Machine-learning estimates, not calculations

monoclinic ZrO2, Hf_Zr-P_O complex; ML-estimated HSE06; pair binding energy at total charge +7 0.11 eV
baddeleyite-type HfO2, Cu interstitial directly beside interstitial N; surrogate HSE06; energy gain upon Cu_i(+2) + N_i(+1) → Cu_i–N_i(+3) -0.03 eV
hafnon, HfSiO4, S on O's site next to interstitial Cl; ML-estimated HSE06; fixed-charge binding energy (q = +3) 0.61 eV
diamond cubic Si [Fd-3m], Pd_Si-C_i pair; ML-estimated HSE06; binding energy for Pd_Si(0) + C_i(0) → Pd_Si–C_i(0) 1.6 eV